# Neural-network predictions

[ML-r2SCAN with HSE06 band edges] YN (space group F-43m), Si on N's site, in the growth that favours it most (remark: further charges may be stable): formation energy with Fermi level in mid gap = 3.72 eV
[ML-r2SCAN with HSE06 band edges] AgF6FeZn (space group P-31c), hydrogen in an interstitial position (H(i)), at the chemical potential limit most favorable to the defect (remark: further charges may be stable): formation energy with Fermi level in mid gap = 1.45 eV
[ML-r2SCAN with HSE06 band edges] CaTiS3 (space group P1), interstitial S, in the growth that favours it most (remark: further charges may be stable): formation energy with Fermi level in mid gap = 0.87 eV
[an ML model of the study of a defect (r2SCAN+rVV10, against HSE06's band edges)] In6AsP5 (space group P3m1), interstitial Au (remark: further charges may be stable): defect's formation energy in mid-gap, under the growth that favours it = 1.59 eV
[ML-r2SCAN+rVV10 with HSE06 band edges] Bi6WO12 (space group R-3), N on O's site, in the growth that favours it most (remark: further charges may be stable): formation energy with Fermi level in mid gap = 2.44 eV
[ML-r2SCAN with HSE06 band edges] Cd2SiH8C11N10O5 (space group P2), oxygen self-interstitial (O(i)), at the chemical potential limit most favorable to the defect (remark: further charges may be stable): formation energy with Fermi level in mid gap = 2.25 eV
[ML-r2SCAN+rVV10 with HSE06 band edges] AsS3Y (space group P2_1/m), substitutional strontium impurity at the yttrium site (Sr(Y)), at the chemical potential limit most favorable to the defect (remark: further charges may be stable): formation energy with Fermi level in mid gap = 0.69 eV
[ML-r2SCAN+rVV10 with HSE06 band edges] AlCu2InTe4 (space group I-42m), substitutional magnesium impurity at the indium site (Mg(In)), at the chemical potential limit most favorable to the defect (remark: further charges may be stable): formation energy with Fermi level in mid gap = 0.03 eV
[an ML model of the study of a defect (r2SCAN, against HSE06's band edges)] HfO6Sr2Zr (space group P2_1/c), hydrogen in an interstitial position (H(i)) (remark: further charges may be stable): defect's formation energy in mid-gap, under the growth that favours it = 0.98 eV
[ML-r2SCAN with HSE06 band edges] GdSeF (space group P63/mmc), Se vacancy, in the growth that favours it most (remark: further charges may be stable): formation energy with Fermi level in mid gap = 0.42 eV
[ML-r2SCAN with HSE06 band edges] KSmP4O12 (space group C2/c), Mo on Sm's site, in the growth that favours it most (remark: further charges may be stable): formation energy with Fermi level in mid gap = 1.17 eV
[ML-r2SCAN with HSE06 band edges] MgO7P2Sn (space group P2_1/c), substitutional copper impurity at the tin site (Cu(Sn)), at the chemical potential limit most favorable to the defect (remark: further charges may be stable): formation energy with Fermi level in mid gap = 0.72 eV
[ML-r2SCAN with HSE06 band edges] Ag2CaTe2 (space group P-3m1), tellurium monovacancy (V(Te)), at the chemical potential limit most favorable to the defect (remark: further charges may be stable): formation energy with Fermi level in mid gap = 2.09 eV
[an ML model of the study of a defect (r2SCAN, against HSE06's band edges)] Sr6Si2O (space group P21/c), interstitial B (remark: further charges may be stable): defect's formation energy in mid-gap, under the growth that favours it = 1.41 eV
[ML-r2SCAN with HSE06 band edges] BaSi(PO4)2 (space group C2/m), Pd on Si's site, in the growth that favours it most (remark: further charges may be stable): formation energy with Fermi level in mid gap = 1.08 eV
[ML-r2SCAN+rVV10 with HSE06 band edges] Hg2MgSe3 (space group Imm2), substitutional lithium impurity at the magnesium site (Li(Mg)), at the chemical potential limit most favorable to the defect (remark: further charges may be stable): formation energy with Fermi level in mid gap = 0.34 eV
[ML-r2SCAN+rVV10 with HSE06 band edges] In2P4Sr3 (space group Pnnm), hydrogen in an interstitial position (H(i)), at the chemical potential limit most favorable to the defect (remark: further charges may be stable): formation energy with Fermi level in mid gap = 0.99 eV
[ML-r2SCAN+rVV10 with HSE06 band edges] Cs7GdGa2HgS9 (space group P4mm), Cs vacancy, in the growth that favours it most (remark: further charges may be stable): formation energy with Fermi level in mid gap = 0.40 eV
[ML-r2SCAN with HSE06 band edges] As2MoO8 (space group P1), substitutional chlorine impurity at the oxygen site (Cl(O)), at the chemical potential limit most favorable to the defect (remark: further charges may be stable): formation energy with Fermi level in mid gap = 0.64 eV
[an ML model of the study of a defect (r2SCAN+rVV10, against HSE06's band edges)] As4O9Sm2 (space group P-1), substitutional germanium impurity at the arsenic site (Ge(As)) (remark: further charges may be stable): defect's formation energy in mid-gap, under the growth that favours it = 1.31 eV
[ML-r2SCAN+rVV10 with HSE06 band edges] Se2TeZn3 (space group Cc), substitutional aluminum impurity at the zinc site (Al(Zn)), at the chemical potential limit most favorable to the defect (remark: further charges may be stable): formation energy with Fermi level in mid gap = 0.05 eV
[ML-r2SCAN with HSE06 band edges] O8SiSn3 (space group C2/m), silicon monovacancy (V(Si)), at the chemical potential limit most favorable to the defect (remark: further charges may be stable): formation energy with Fermi level in mid gap = 7.38 eV
[an ML model of the study of a defect (r2SCAN, against HSE06's band edges)] β-triboron silicide, lithium in an interstitial position (Li(i)) (remark: further charges may be stable): defect's formation energy in mid-gap, under the growth that favours it = 0.41 eV
[ML-r2SCAN+rVV10 with HSE06 band edges] Sb2S3 (space group Pnma), Te on Sb's site, in the growth that favours it most (remark: further charges may be stable): formation energy with Fermi level in mid gap = 0.39 eV